{"formula": "NiAlLaO4", "sg": "Pnma", "case": "(010) surface", "xc": "ML-r²SCAN", "valence band maximum below the vacuum level [eV]": 4.8}